lanthanum oxyfluoride [Pnma, #62], at 300 K / ML-r²SCAN+rVV10 / isotopically pure lattice thermal conductivity: 4 W/(m K)
CuAsAu2Se6S7 [Cmm2, #35] / ML-r2SCAN meta-GGA / mean lattice thermal conductivity with one isotope of each element at 300 K by the Boltzmann equation in r2SCAN: 0.9 W/(m K)
GeV2MoO10 [P21/c, #14], at 300 K / ML-r2SCAN meta-GGA / isotopically pure lattice thermal conductivity: 2.9 W/(m K)
RaPa2S6 [P-31m, #162], at 300 K / ML-r²SCAN+rVV10 / isotopically pure lattice thermal conductivity: 2.1 W/(m K)
CaTi3O(PO4)3 [P21/m, #11], at 300 K / ML-r²SCAN+U / isotopically pure lattice thermal conductivity: 2.7 W/(m K)
Li2AcLaZn2Se2O12 [P-1, #2], temperature: 300 / ML-r2SCAN meta-GGA / mean lattice thermal conductivity with one isotope of each element at 300 K by the Boltzmann equation in r2SCAN: 2.9 W/(m K)
BaPa2O3(PO4)2 [R-3c, #167], at 300 K / ML-r2SCAN meta-GGA / isotopically pure lattice thermal conductivity: 1.4 W/(m K)
Rb3KMg2Sn2 [Pm, #6], temperature: 300 / ML-r2SCAN meta-GGA / mean lattice thermal conductivity with one isotope of each element at 300 K by the Boltzmann equation in r2SCAN: 0.6 W/(m K)
Cu2GaAlTe4 [Pmn21], at 300 K / ML-r²SCAN+rVV10 / isotopically pure lattice thermal conductivity: 10 W/(m K)
NiFeGaTe4 [Aea2], at 300 K / ML-r²SCAN+U / isotopically pure lattice thermal conductivity: 4 W/(m K)
La2Np2Tl4Ge3S13 [Pmm2, #25] / ML-r²SCAN+rVV10 / mean lattice thermal conductivity with one isotope of each element at 300 K by the Boltzmann equation in r2SCAN: 0.6 W/(m K)
BaCa2Sb2 [P-3m1], at 300 K / ML-r²SCAN+rVV10 / isotopically pure lattice thermal conductivity: 4 W/(m K)
RbInAs2O7 [P-1, #2], at 300 K / ML-r2SCAN meta-GGA / isotopically pure lattice thermal conductivity: 1.1 W/(m K)
Y3LaO6 [R-3] / ML-r²SCAN+rVV10 / mean lattice thermal conductivity with one isotope of each element at 300 K by the Boltzmann equation in r2SCAN: 8 W/(m K)
Al2CrO5 [C2/c], at 300 K / ML-r²SCAN+U / isotopically pure lattice thermal conductivity: 15 W/(m K)
RuVO5 [C2/c, #15], at 300 K / ML-r2SCAN meta-GGA / isotopically pure lattice thermal conductivity: 8 W/(m K)
Pr4Tm2Cu3O12 [C2/m], at 300 K / ML-r²SCAN+U / isotopically pure lattice thermal conductivity: 3.0 W/(m K)
AgCuIn2S4 [Pmm2, #25], temperature: 300 / ML-r²SCAN+rVV10 / mean lattice thermal conductivity with one isotope of each element at 300 K by the Boltzmann equation in r2SCAN: 2.3 W/(m K)
SrZn2BiP3 [P21, #4] / ML-r²SCAN+rVV10 / mean lattice thermal conductivity with one isotope of each element at 300 K by the Boltzmann equation in r2SCAN: 2.6 W/(m K)
C34H28O2 [R-3, #148], at 300 K / ML-r2SCAN meta-GGA / isotopically pure lattice thermal conductivity: 1.7 W/(m K)
ZnBeO2 [Pna21, #33], temperature: 300 / ML-r2SCAN meta-GGA / mean lattice thermal conductivity with one isotope of each element at 300 K by the Boltzmann equation in r2SCAN: 24 W/(m K)
Mn3SiO4F2 [Pnma, #62], at 300 K / ML-r²SCAN+U / isotopically pure lattice thermal conductivity: 3.1 W/(m K)
ZnB2S4O16 [P21/c], at 300 K / ML-r2SCAN meta-GGA / isotopically pure lattice thermal conductivity: 1.5 W/(m K)
K2BiHCl6 [P1, #1] / ML-r2SCAN meta-GGA / mean lattice thermal conductivity with one isotope of each element at 300 K by the Boltzmann equation in r2SCAN: 0.4 W/(m K)
Li8Ni4PoTe3O24 [P21/c, #14], at 300 K / ML-r²SCAN+rVV10 / isotopically pure lattice thermal conductivity: 5 W/(m K)
Bi2TeO6 [P212121, #19], at 300 K / ML-r2SCAN meta-GGA / isotopically pure lattice thermal conductivity: 1.9 W/(m K)
tribarium diantimonide [P-3m1, #164], at 300 K / ML-r²SCAN+rVV10 / isotopically pure lattice thermal conductivity: 1.2 W/(m K)
SrCaInBiSe5 [P21/m] / ML-r²SCAN+rVV10 / mean lattice thermal conductivity with one isotope of each element at 300 K by the Boltzmann equation in r2SCAN: 1.3 W/(m K)
Cs2NaAs [P63/mmc, #194], temperature: 300 / ML-r2SCAN meta-GGA / mean lattice thermal conductivity with one isotope of each element at 300 K by the Boltzmann equation in r2SCAN: 0.6 W/(m K)
RbKPdSe2 [Imm2, #44], temperature: 300 / ML-r2SCAN meta-GGA / mean lattice thermal conductivity with one isotope of each element at 300 K by the Boltzmann equation in r2SCAN: 1.7 W/(m K)
BeHgTe2 [R3m, #160], temperature: 300 / ML-r²SCAN+rVV10 / mean lattice thermal conductivity with one isotope of each element at 300 K by the Boltzmann equation in r2SCAN: 2.6 W/(m K)
Cs6Rb2Ge4Se3S9 [Pmc21, #26] / ML-r²SCAN+rVV10 / mean lattice thermal conductivity with one isotope of each element at 300 K by the Boltzmann equation in r2SCAN: 0.29 W/(m K)